Estimates for ideal, clean interfaces

a fcc Pd(111)/cubic Li3Sb(100) stack was studied in ML-estimated r²SCAN+rVV10 (remark: this method failed a lab check: work of separation), where its work of separation equals 2.2 J/m².

Within ML-estimated r²SCAN+rVV10, a monoclinic Ni5Ge3(100)/cubic SnTe(100) stack (remark: this method failed a lab check: work of separation) is found to have a work of separation of 1.9 J/m².

Within ML-estimated r²SCAN+rVV10, the Ir(111)–B-terminated W2B(001) (CuAl2 type) interface (remark: this method has passed no lab check, and failed one on pairs that react) is found to have a work of separation of 4.7 J/m².

Within ML-estimated r²SCAN+rVV10, a cubic TiIr3(110)/cubic ZrN(100) stack is found to have a work of separation of 3.4 J/m².

Within ML-estimated r²SCAN+rVV10, a cubic YPt3(100)/cubic BaTe(100) stack (remark: this method failed a lab check: work of separation) is found to have a work of separation of 1.6 J/m².

Within ML-estimated r²SCAN+rVV10, I4/mmm TaNi2(110) on Pm-3m Cu3Au(111) is found to have a work of separation of 4 J/m².

Within ML-estimated r²SCAN+rVV10, a cubic YNiBi(110)/PbFCl-type BaHCl(001) stack is found to have a work of separation of 0.5 J/m².

an antifluorite Rh2P(100)/AlB2-type ThNi2(10-10) stack was studied in ML-estimated r²SCAN+rVV10, where its work of separation equals 5 J/m².